Estimated by a model fitted to DFT

corundum (Al2O3), Mn_i interstitial beside Ta replacing an Al atom
functional: estimated HSE06
remark: shallow levels aren't counted
ε(+5/+4) referenced to the valence band edge: 1.01 eV

polar orthorhombic HfO2, N on the O sublattice adjacent to interstitial Be
functional: ML-estimated HSE06
remark: shallow levels aren't counted
ε(+5/+3) above the valence band maximum: 1.27 eV

Y3Al5O12, C interstitial [-2], garnet
functional: ML-estimated HSE06
migration barrier: 1.41 eV

wurtzite AlN [P63mc], nearest-neighbor pair of lithium on the aluminum site and substitutional arsenic on the nitrogen sublattice
functional: ML-predicted HSE06
neutral-state association energy: 2.94 eV